# Values estimated by a neural network for real and hypothetical materials (not first-principles results)

Formula  Space group  Case  Functional  Remark  Result
intermetallic Sc2AgAl  #225  -  ML-r²SCAN  -  plasma frequency 3.44 eV
intermetallic Tm8NiZn2  #139  -  ML-r²SCAN  -  incompressibility 57 GPa
bilayer MoSnTeO6  -  -  ML-r2SCAN+rVV10  this method failed a lab check  separation energy per unit area 0.541 J/m²
Ti3MoC4  R-3m  (01-18) surface  an ML model of the study of adsorption in HSE06+D4 (starting from r2SCAN's structures)  -  E_ads of OH (HSE06+D4) -0.13 eV